Surrogate-model predictions

ML-r2SCAN+rVV10 predicts that P-4m2 InGaAs2(112) [zincblende (110)] on C2/m Al2O3(100) has a work of separation W<sub>sep</sub> of 0.32 J/m^2.
ML-r2SCAN+rVV10 gives TaIr<sub>3</sub>(110) [Pm-3m] on top of Ag<sub>2</sub>BaS<sub>2</sub>(0001) [P-3m1] (remark: this method failed a lab check: work of separation) a work of separation W<sub>sep</sub> of 2.29 J/m^2.
ML-r2SCAN+rVV10 gives Fm-3m Co2MnGe(110) on Pn-3m SiC2N4(110) (remark: this method failed a lab check: work of separation) a work of separation W<sub>sep</sub> of 0.87 J/m^2.
ML-r2SCAN+rVV10 predicts that P63/mmc TiSe(10-10) on Cmcm NbB(010) has a work of separation W<sub>sep</sub> of 2.6 J/m^2.
ML-r2SCAN+rVV10 predicts that P42/mnm TaO2(100) on I4/mmm ZrH2(101) has a work of separation W<sub>sep</sub> of 1.62 J/m^2.
ML-r2SCAN+rVV10 gives TaN(100) [Fm-3m] on top of Ti<sub>2</sub>GaC(0001) [P6<sub>3</sub>/mmc] a work of separation W<sub>sep</sub> of 4.16 J/m^2.
ML-r2SCAN+rVV10 predicts that Al(110) [Fm-3m] on top of CuRhO<sub>2</sub>(01-12) [R-3m] (remark: this method failed a lab check: work of separation) has a work of separation W<sub>sep</sub> of 2.65 J/m^2.
ML-r2SCAN+rVV10 gives Fddd Sc2Se3(001) on Pm-3m Sr3BiN(110) a work of separation W<sub>sep</sub> of 1.64 J/m^2.
ML-r2SCAN+rVV10 predicts that Ta(111) [Im-3m] on top of CdAs<sub>2</sub>(100) [I4<sub>1</sub>22] (remark: this method failed a lab check: work of separation) has a work of separation W<sub>sep</sub> of 3.28 J/m^2.
ML-r2SCAN+rVV10 predicts that BaPd(010) [Cmcm] on top of Ta<sub>2</sub>C(10-10) [P-3m1] has a work of separation W<sub>sep</sub> of 1.98 J/m^2.
ML-r2SCAN+rVV10 gives Nb<sub>3</sub>Te(111) [Pm-3n] on top of LiGa(111) [Fd-3m] a work of separation W<sub>sep</sub> of 2.48 J/m^2.
ML-r2SCAN+rVV10 predicts that Nb<sub>3</sub>Si(100) [P4<sub>2</sub>/n] on top of LiCl(100) [Fm-3m] (remark: this method failed a lab check: work of separation) has a work of separation W<sub>sep</sub> of 0.71 J/m^2.
ML-r2SCAN+rVV10 predicts that CoGa(110) [Pm-3m] on top of BaTiO<sub>3</sub>(110) [P4mm] (remark: this method failed a lab check: work of separation) has a work of separation W<sub>sep</sub> of 1.05 J/m^2.
ML-r2SCAN+rVV10 predicts that the Al<sub>3</sub>Sc(111)/Si-terminated Mo<sub>3</sub>Si(110) (A15 type) interface (remark: this method has passed no lab check, and failed one on pairs that react) has a work of separation W<sub>sep</sub> of 2.74 J/m^2.
ML-r2SCAN+rVV10 predicts that TaNi<sub>2</sub>(001) [I4/mmm] on top of HfH<sub>2</sub>(101) [I4/mmm] has a work of separation W<sub>sep</sub> of 3.33 J/m^2.
ML-r2SCAN+rVV10 gives YPt<sub>2</sub>(111) [Fd-3m] on top of ZrB<sub>2</sub>(10-11) [P6/mmm] a work of separation W<sub>sep</sub> of 3.49 J/m^2.
ML-r2SCAN+rVV10 gives Pd(110) [Fm-3m] on top of Mo(110) [Im-3m] a work of separation W<sub>sep</sub> of 4.94 J/m^2.
ML-r2SCAN+rVV10 predicts that YB<sub>2</sub>(11-20) [P6/mmm] on top of Ca<sub>3</sub>WO<sub>6</sub>(010) [P2<sub>1</sub>/c] (remark: this method failed a lab check: work of separation) has a work of separation W<sub>sep</sub> of 2.41 J/m^2.
ML-r2SCAN+rVV10 predicts that NdSF(001) [P4/nmm] on top of Ca<sub>2</sub>SnO<sub>4</sub>(010) [Pbam] has a work of separation W<sub>sep</sub> of 1.04 J/m^2.
ML-r2SCAN+rVV10 gives Co<sub>2</sub>MnSn(110) [Fm-3m] on top of Ir<sub>3</sub>Ge<sub>7</sub>(110) [Im-3m] a work of separation W<sub>sep</sub> of 2.92 J/m^2.
ML-r2SCAN+rVV10 gives HoRh(110) [Pm-3m] on top of ErSb(100) [Fm-3m] a work of separation W<sub>sep</sub> of 1.75 J/m^2.
ML-r2SCAN+rVV10 predicts that Ge(111) [Fd-3m] on top of PtS(100) [P4<sub>2</sub>/mmc] has a work of separation W<sub>sep</sub> of 1.82 J/m^2.
ML-r2SCAN+rVV10 predicts that Na(110) on Hf-ended SrHfO3(010) (orthorhombic perovskite structure) (remark: this method failed a lab check: a work of adhesion's change between two substrates) has a work of separation W<sub>sep</sub> of 0.72 J/m^2.
ML-r2SCAN+rVV10 gives the Bi(0001)/BaWO<sub>4</sub>(001) (scheelite type) interface (remark: this method failed a lab check: a work of adhesion's change between two substrates) a work of separation W<sub>sep</sub> of 0.27 J/m^2.
ML-r2SCAN+rVV10 gives V(100) [Im-3m] on top of Pt(100) [Fm-3m] a work of separation W<sub>sep</sub> of 5.71 J/m^2.
ML-r2SCAN+rVV10 gives RuB<sub>2</sub>(001) [Pmmn] on top of Co<sub>2</sub>MnSi(110) [Fm-3m] a work of separation W<sub>sep</sub> of 3.47 J/m^2.
ML-r2SCAN+rVV10 predicts that I4/mcm Zr2Si(001) on Pm-3m CoGa(110) has a work of separation W<sub>sep</sub> of 3.67 J/m^2.
ML-r2SCAN+rVV10 predicts that SmRh(110) [Pm-3m] on top of FeNi<sub>3</sub>(111) [Pm-3m] has a work of separation W<sub>sep</sub> of 3.29 J/m^2.
ML-r2SCAN+rVV10 gives AgSbF<sub>6</sub>(100) [Ia-3] on top of RuSb<sub>2</sub>(101) [Pnnm] a work of separation W<sub>sep</sub> of 1 J/m^2.
ML-r2SCAN+rVV10 predicts that the Ca(001)/ZnO(11−20) (wurtzite type) interface (remark: this method failed a lab check: a work of adhesion's change between two substrates) has a work of separation W<sub>sep</sub> of 1.81 J/m^2.
ML-r2SCAN+rVV10 predicts that the RuAl(110)/N-terminated TaN(0001) (tungsten carbide structure) interface (remark: this method has passed no lab check, and failed one on pairs that react) has a work of separation W<sub>sep</sub> of 4.04 J/m^2.
ML-r2SCAN+rVV10 predicts that P-3m1 PdTe2(0001) on I41/amd Mg2NF(101) (remark: this method failed a lab check: work of separation) has a work of separation W<sub>sep</sub> of 0.53 J/m^2.